A fitted model's guesses for known or invented materials (not calculations).

rhombohedral yttrium copper iodide (Y₇CuI₁₂) (space group R-3) / ML-r²SCAN+rVV10 / stiffness coefficient c33: 42 GPa
Cu2MgGeTe3S (space group P2/c), N on S's site, in the growth that favours it most / ML-r²SCAN+rVV10 with HSE06 band edges (remark: further charges may be stable) / energy of formation for net charge +1 with the electron chemical potential at the VBM: 3.25 eV
C14H10MgN6O4 (space group Pca21) / ML-r²SCAN+rVV10 / stiffness coefficient c44: 6.0 GPa
triclinic Ag2 Al2 Se3 Te1 (space group P-1) / ML-r²SCAN shifted to the HSE06 gap / birefringence at a wavelength of 589 nm: 0.089
Hf8U3Cu14Ag3Ir2 (space group C2/m) / ML-r2SCAN meta-GGA / product of bulk resistivity and mean free path (ρ_0λ) along the optimal axis: 21.9 ×10⁻¹⁶ Ω m²
CaAg2SiSeS3 (space group P1) / ML-r²SCAN+rVV10 and r²SCAN / largest effective transverse piezoelectric coefficient of a clamped film: 0.82 C/m²
orthorhombic intermetallic Zn₂TaCu₆ (space group Amm2) / ML-r2SCAN meta-GGA / stiffness coefficient c33: 224 GPa
triclinic As2 Ba1 Cu2 O8 (space group P-1) / ML-r²SCAN+U / max. atomic-sphere spin moment m_s: 0.72 μB
hexagonal C14 F5 P5 Rb3 Y6 (space group P-6) / ML-r2SCAN meta-GGA / mean atomic volume: 16.6 A^3/atom
monoclinic O12 Sr6 Te2 Zn1 (space group C2/m) / ML-r2SCAN meta-GGA / estimated ∂E_g/∂(ln V): -1.52 eV
Ra6AlP4 (space group R-3c) / ML-r2SCAN meta-GGA / mean atomic volume: 40.6 A^3/atom
LiV2Te5 (space group Cmcm) / ML-HSE06+D3 / site magnetic moment (max.): 1.71 μB
tetragonal nickel indium aluminum phosphide (Ni₇InAl₂P₂) (space group I4/mmm) / ML-r2SCAN meta-GGA / product of resistivity and electron mean free path along the least favourable axis: 39.8 ×10⁻¹⁶ Ω m²
CrTiNbO6 (space group C2/c) / ML-r²SCAN with spin–orbit coupling / energy separation of the spin-split valence bands: 0.00 meV
orthorhombic Ge1 O4 Sn1 Sr1 (space group P2₁2₁2₁) / ML-r²SCAN shifted to the HSE06 gap with spin–orbit coupling / birefringence at a wavelength of 589 nm: 0.053
rhombohedral C1 Ca1 F3 O3 Se1 (space group R-3) / ML-HSE06 hybrid DFT / electronic zero-frequency reflectivity R(0): 0.0446
CaZn(SO3)2 (space group C2/c) / ML-r²SCAN+rVV10 / zero-point energy: 78 meV/atom
triclinic Ag2 Se4 Si1 Te1 (space group P1) / ML-r²SCAN with spin–orbit coupling / energy separation of the spin-split valence bands: 59.63 meV
C2/m Pt₃Si(110)/Pnma Co₂Si(100) interface / ML-r²SCAN+rVV10 / contact potential difference V_CPD: 1.21 eV
trigonal O2 Pr1 S1 Y1 (space group P3m1) / ML-r2SCAN meta-GGA / electron density-of-states effective mass: 1.24 m₀
tetragonal intermetallic Hf₃Pd₅CuPb (space group P4/mmm) / ML-r2SCAN meta-GGA / energy advantage of parallel spin alignment over the best alternative arrangement: 0 meV per magnetic atom
orthorhombic Cl1 Cu1 H7 N2 O6 Se1 (space group Pnma) / ML-r²SCAN+rVV10 shifted to the HSE06 gap / α at 589 nm (direct transitions only): 0.0 per μm
rhombohedral Ge1 Mg4 S5 (space group R-3m) / ML-r²SCAN shifted to the HSE06 gap / long-wavelength refractive index: 2.58
Sn3Cr2O8 (space group C2) / ML-r²SCAN+U and HSE06 / largest effective transverse piezoelectric coefficient of a clamped film: 0.50 C/m²
tetragonal beryllium nickel oxide (Be₅NiO₆) (space group P4₂/mmc) / ML-r2SCAN meta-GGA / net spin moment: 0.000 Bohr magnetons per atom
K(110) on a V₂O₅(001) (shcherbinaite type) substrate / ML-r²SCAN+rVV10 (remark: this method failed a lab check) / interfacial work of adhesion (bounded above by 2γ of the metal): 0.328 J m-2
monoclinic magnesium gallium silicide (Mg₅Ga₁₀Si₁₆) (space group P2₁/c) / ML-r2SCAN meta-GGA / imaginary part of the dielectric constant due to interband transitions at 1 eV: 7.3
tetragonal radium molybdenum oxide (RaMo₄O₆) (space group P4/mmm) / ML-r2SCAN meta-GGA / bulk modulus of elasticity: 199 GPa
rhombohedral Ba1 In1 O2 (space group R-3m) / ML-r2SCAN meta-GGA / stiffness coefficient c44: 34.4 GPa
tetragonal chromium boride (Cr₃B₂) (space group P4/mbm) / ML-r2SCAN meta-GGA / luminous transmittance of a 10 nm thick film: 18.9 %
monoclinic tantalum vanadium oxide (TaVO₅) (space group P2₁/m) / ML-r²SCAN+rVV10 / crystal binding energy relative to isolated atoms: 6.73 eV atom⁻¹
orthorhombic gallium niobium oxide (GaNbO₄) (space group Pbcn), at 300 K / ML-r2SCAN meta-GGA / percent of heat-carrying phonon scattering due to four-phonon processes: 7.3